Machine-learning estimates, not calculations

compound; symmetry; system; theory; result
rutile titanium(IV) oxide; -; Re dopant on a Ti site complexed with an interstitial C atom (Re_Ti–C_i); ML-HSE; pairing energy for (Re_Ti-C_i)^{2+} from Re_Ti^{+} + C_i^{+} (energy cost of separating the pair) 0.52 eV
monoclinic hafnium zirconate (HfZrO4); Pc; P dopant on a Zr site complexed with a Ti dopant on a Hf site (P_Zr–Ti_Hf), an ordered alloy; estimated HSE; pairing energy for neutral pair from neutral constituents (energy cost of separating the pair) 1.35 eV
wurtzite GaN; P63mc; Ti on Ga's site next to interstitial Fe; ML-predicted HSE; pairing energy for Fermi level in the middle of the gap (energy cost of separating the pair) -0.36 eV
IGZO (InGaZnO4); No. 10; boron at the zinc position neighboring strontium at the zinc position, long-range-ordered alloy; ML-estimated HSE; pairing energy for neutral pair from neutral constituents (energy cost of separating the pair) 0.42 eV
bixbyite diindium trioxide; -; Al dopant on an In site complexed with a Be dopant on an In site (Al_In–Be_In); surrogate HSE; pairing energy for (Al_In-Be_In)^{+} from Al_In^{0} + Be_In^{+} (energy cost of separating the pair) 0.29 eV
cubic Y2O3; Ia-3; Ta on Y's site next to interstitial H; ML-estimated HSE; pairing energy for (Ta_Y-H_i)^{2-} from Ta_Y^{-} + H_i^{-} (energy cost of separating the pair) 0.05 eV
alpha-aluminum(III) oxide; R-3c; P dopant on an Al site complexed with an interstitial Cu atom (P_Al–Cu_i); ML-estimated HSE; pairing energy for (P_Al-Cu_i)^{4-} from P_Al^{3-} + Cu_i^{-} (energy cost of separating the pair) 2.75 eV
cubic Sc2O3; Ia-3; C on O's site next to Ga on O's site; ML-HSE; pairing energy for (C_O-Ga_O)^{+} from C_O^{0} + Ga_O^{+} (energy cost of separating the pair) 3.72 eV